Surrogate-model predictions:

Compound, Functional, Remark, Unrelaxed interfacial separation energy per unit area [J/m2]
SbTl gate on amorphous Al₂O₃, ML-DFT (r2SCAN), a learned potential made the glass, 0.27
crystalline W₃MoN₄ gate on amorphous HfO₂, ML-DFT (r2SCAN), a learned potential made the glass, 1.74
crystalline Zr₃ScC₄ gate on amorphous HfO₂, ML-DFT (r2SCAN), a learned potential made the glass, 3.59
crystalline CdTi on amorphous HfO2, ML-DFT (r2SCAN), a learned potential made the glass, 2.77
crystalline Zr₃TaN₄ gate on amorphous ZrO₂, ML-DFT (r2SCAN), a learned potential made the glass, 1.98
Zn₃Cd gate on amorphous Al₂O₃, ML-DFT (r2SCAN), a learned potential made the glass, 0.63
Pt₃Ca gate on amorphous Al₂O₃, ML-DFT (r2SCAN), a learned potential made the glass, 1.74
"crystalline Re₃Ti gate on amorphous HfO₂, with 4.5 interfacial O atoms per nm²", ML-DFT (r2SCAN), a learned potential made the glass, 3.16
AlFe gate on amorphous Al₂O₃, ML-DFT (r2SCAN), a learned potential made the glass, 1.60
crystalline V₃NbN₄ gate on amorphous SiO₂, ML-DFT (r2SCAN), a learned potential made the glass, 0.71
"Co gate on amorphous HfSiO₄, with 4.5 interfacial O atoms per nm²", ML-DFT (r2SCAN), a learned potential made the glass, 1.44
crystalline WBaN₂ gate on amorphous HfO₂, ML-DFT (r2SCAN), a learned potential made the glass, 2.10
"crystalline Ti₃ZrN₄ gate on amorphous HfO₂, with 4.5 interfacial O atoms per nm²", ML-DFT (r2SCAN), a learned potential made the glass, 4.59
Nb₃Zr gate on amorphous HfSiO₄, ML-DFT (r2SCAN), a learned potential made the glass, 2.31
Be₃Lu gate on amorphous HfO₂, ML-DFT (r2SCAN), a learned potential made the glass, 3.55
TaSr gate on amorphous Al₂O₃, ML-DFT (r2SCAN), a learned potential made the glass, 2.32
Cr₃Y gate on amorphous SiO₂, ML-DFT (r2SCAN), a learned potential made the glass, 2.51
"TiW gate on amorphous Al₂O₃, with 4.5 interfacial O atoms per nm²", ML-DFT (r2SCAN), a learned potential made the glass, 2.79
"crystalline VCaN₂ gate on amorphous HfO₂, with 7 interfacial O atoms per nm²", ML-DFT (r2SCAN), a learned potential made the glass, 3.46
crystalline Au3Mo on amorphous Al2O3, ML-DFT (r2SCAN), a learned potential made the glass, 1.06
Lu3Cu on amorphous HfO2, ML-DFT (r2SCAN), a learned potential made the glass, 4.06
CdHf gate on amorphous HfO₂, ML-DFT (r2SCAN), a learned potential made the glass, 1.95
NiCr gate on amorphous HfO₂, ML-DFT (r2SCAN), a learned potential made the glass, 2.45
Pt₃Mo gate on amorphous SiO₂, ML-DFT (r2SCAN), a learned potential made the glass, 0.62
crystalline Cr3Nb on amorphous ZrO2 with 7 O/nm² between them, ML-DFT (r2SCAN), a learned potential made the glass, 2.93
"largely disordered Y₃Ru gate on amorphous HfO₂, with 2 interfacial O atoms per nm²", ML-DFT (r2SCAN), a learned potential made the glass, 4.09
Pt₃Co gate on amorphous ZrO₂, ML-DFT (r2SCAN), a learned potential made the glass, 1.64
crystalline AlY gate on amorphous HfO₂, ML-DFT (r2SCAN), a learned potential made the glass, 3.19
largely disordered CdPt on amorphous Al2O3, ML-DFT (r2SCAN), a learned potential made the glass, 1.36
HfMo gate on amorphous HfSiO₄, ML-DFT (r2SCAN), a learned potential made the glass, 2.69
crystalline RuW gate on amorphous Al₂O₃, ML-DFT (r2SCAN), a learned potential made the glass, 2.39
TaPb gate on amorphous HfSiO₄, ML-DFT (r2SCAN), a learned potential made the glass, 0.17